Surrogate-model predictions for possibly hypothetical materials (not first-principles results).

When tetragonal La₄Mg₃Ga (P4/mmm, no. 123) is calculated with ML-r²SCAN, the volume is 30.4 Å^3/atom.

When tetragonal LaMgRhSi₂ (P4/mmm, no. 123) is calculated with ML-r²SCAN, the volume is 19.5 Å^3/atom.